Surrogate-model predictions

{"compound": "monoclinic Ti₈Se₃(201̄)/cubic Ir(110) interface", "method": "ML-estimated r²SCAN+rVV10", "work of separation [J/m²]": 6.59}